Learned estimates of DFT results (not simulated directly):

At the ML-r²SCAN level, Cu₂BaO₃ (Cm) shows a CB1–CB2 separation within the CBM spin channel of 0.09 eV.

At the ML-r2SCAN+U level, BaMnF4 (I41/amd) shows a CB1–CB2 separation within the CBM spin channel of 1.59 eV.

At the ML-r2SCAN+rVV10 level, Cs2Li2GdYTiS7 (Pnma) shows a CB1–CB2 separation within the CBM spin channel of 0.01 eV.

According to ML-r²SCAN, ordered Rb₃Na₀.₅Li₀.₅RuO₅ (P1) has a CB1–CB2 separation within the CBM spin channel of 0.01 eV.

According to ML-r²SCAN, MnUC₂O₆ (Pmc2₁) has a CB1–CB2 separation within the CBM spin channel of 0.02 eV.

At the ML-r²SCAN level, MnNa₂N₂ (C2/m) shows a CB1–CB2 separation within the CBM spin channel of 0.18 eV.

According to ML-r2SCAN+U, ZrMnB₂O₆ (P-1) has a CB1–CB2 separation within the CBM spin channel of 0.06 eV.

According to ML-r²SCAN, EuGdB2Se3S3O24 (P3m1) has a CB1–CB2 separation within the CBM spin channel of 0.03 eV.

At the ML-r²SCAN level, W₂Cu₄Rb₂O₁₃ (P2₁/c) shows a CB1–CB2 separation within the CBM spin channel of 0.01 eV.

At the ML-r2SCAN+U level, VNiLaBaO₆ (P2₁/m) shows a CB1–CB2 separation within the CBM spin channel of 0.00 eV.

At the ML-r2SCAN+U level, BaCo₂(AsO₄)₂ (BCAO) (P2₁/c) shows a CB1–CB2 separation within the CBM spin channel of 0.24 eV.

According to ML-r²SCAN, AcGeRuO₆ (P-31c) has a CB1–CB2 separation within the CBM spin channel of 0.02 eV.

At the ML-r2SCAN+U+rVV10 level, Mn₂AgK₃Cl₈ (P-3m1) shows a CB1–CB2 separation within the CBM spin channel of 0.65 eV.

At the ML-r2SCAN+U level, HfTiMoO6 (P42nm) shows a CB1–CB2 separation within the CBM spin channel of 0.01 eV.

At the ML-r2SCAN+U+rVV10 level, Mo₂Cs₃I₉ (P6₃/mmc) shows a CB1–CB2 separation within the CBM spin channel of 0.01 eV.

According to ML-r²SCAN, Fr4Eu3MgFeCu3H16 (P21/m) has a CB1–CB2 separation within the CBM spin channel of 0.14 eV.

At the ML-r²SCAN level, Ni₂O₅Te (C2/m) shows a CB1–CB2 separation within the CBM spin channel of 0.93 eV.

At the ML-r²SCAN level, RbIrC₂S₈ (C2/m) shows a CB1–CB2 separation within the CBM spin channel of 0.11 eV.

At the ML-r2SCAN+U level, Mn₂Ba₃O₇ (I4/mmm) shows a CB1–CB2 separation within the CBM spin channel of 0.12 eV.

According to ML-r2SCAN+U, MnBaBr₄ (P4₁) has a CB1–CB2 separation within the CBM spin channel of 0.04 eV.

According to ML-r2SCAN+U, Y16RuW7O48 (P1) has a CB1–CB2 separation within the CBM spin channel of 0.13 eV.

At the ML-r2SCAN+U+rVV10 level, CsTlFe2Br8 (C2/m) shows a CB1–CB2 separation within the CBM spin channel of 0.01 eV.

According to ML-r2SCAN+U, CrGe(CO3)2 (P-1) has a CB1–CB2 separation within the CBM spin channel of 0.31 eV.

At the ML-r2SCAN+U level, WNbVO6 (P42nm) shows a CB1–CB2 separation within the CBM spin channel of 0.05 eV.